TiAl<sub>2</sub>Ca<sub>3</sub>Te<sub>8</sub> (No. 4)
functional: ML-r2SCAN+U
E<sub>form</sub>: -1.14 eV/atom

RhBi<sub>8</sub>As<sub>7</sub>S<sub>24</sub> (No. 1)
functional: ML-r²SCAN
E<sub>form</sub>: -0.29 eV/atom

Sr3Ir on amorphous ZrO2
functional: ML-r²SCAN
remark: a learned potential made the glass
unrelaxed work of separation: 2.72 J/m^2

HgCu<sub>2</sub>SiS<sub>4</sub> (No. 121), antisite mercury on the silicon sublattice, at the allowed chemical potentials that minimize its formation energy
functional: ML-r2SCAN with HSE06 band edges
remark: further charges may be stable
formation energy with the Fermi level at midgap: 1.91 eV

Li4Mn9O11 (R-3m)
functional: ML-r2SCAN+U+rVV10
shear modulus of elasticity: 68 GPa

Tl16Fe3SnBi4 (Pmn21)
functional: ML-r²SCAN
E<sub>form</sub>: 0.10 eV/atom

Au(001) on BaSO4(001) (baryte structure)
functional: ML-r2SCAN+rVV10 with HSE06 band edges
electron barrier height: 4.77 eV

NpS<sub>3</sub> homobilayer
functional: ML-r2SCAN+rVV10
remark: this method failed a lab check
work of separation W<sub>sep</sub>: 0.304 J/m^2